Estimates, from a fitted model

Table. ML-estimated second-order elastic constant C44 [GPa].
ZrNb$_{3}$: 19
Nb$_{3.7}$Ge$_{0.3}$ (Pm$\bar{3}$n): 52
Hf0.04Zr0.96C0.94 (Fm-3m): 160
Gd$_{0.25}$Ir$_{0.75}$: 50
ZrNbMo (Im-3m): 37
antimony pentafluoride: 10
Nb$_{0.99}$Ta$_{0.01}$: 24
Li$_{3}$Cr$_{6}$SiAg$_{9}$O$_{26}$: 16
In$_{0.97}$Mn$_{0.03}$: 10
Rb$_{2}$Ca$_{2}$RhF$_{9}$: 21
Ca(BrO$_{3}$)$_{2}$: 19
GdAgO$_{2}$: 10
Sn$_{0.06}$Ba$_{3.94}$Sb$_{2}$Te: 13
Ta$_{0.77}$Mo$_{0.23}$: 71
Cu$_{3}$O: 32
PrSi$_{3}$: 55